Estimates for ideal, clean interfaces

film of cubic LuPd(111) on cubic Sc3InN(111)
functional: ML-estimated r2SCAN+rVV10
interfacial work of separation: 2.71 J m⁻²

Pm-3m Ti3AlN(100) on P-6m2 MoP(10-10)
functional: ML-estimated r2SCAN+rVV10
interfacial work of separation: 3.21 J m⁻²

film of fluorite-type NiSi2(111) on rhombohedral ScAlCO(01-12)
functional: ML-estimated r2SCAN+rVV10
remark: this method failed a lab check: work of separation
interfacial work of separation: 1.18 J m⁻²

film of tetragonal Sn(101) on orthorhombic RuAs2(010)
functional: ML-estimated r2SCAN+rVV10
remark: this method failed a lab check: work of separation
interfacial work of separation: 1.44 J m⁻²

film of cubic SiC2N4(110) on cubic NaCl(110)
functional: ML-estimated r2SCAN+rVV10
interfacial work of separation: 0.43 J m⁻²

MoN(0001)/Na(110) interface
functional: ML-estimated r2SCAN+rVV10
remark: this method has passed no lab check, and failed one on pairs that react
interfacial work of separation: 1.86 J m⁻²

Be(0001) on MgTiO3(10−14) (ilmenite structure)
functional: ML-estimated r2SCAN+rVV10
remark: this method failed a lab check: a work of adhesion's change between two substrates
interfacial work of separation: 1.07 J m⁻²

film of orthorhombic SrRuO3(100) on perovskite PrScO3(100)
functional: ML-estimated r2SCAN+rVV10
remark: this method failed a lab check: work of separation
interfacial work of separation: 3.26 J m⁻²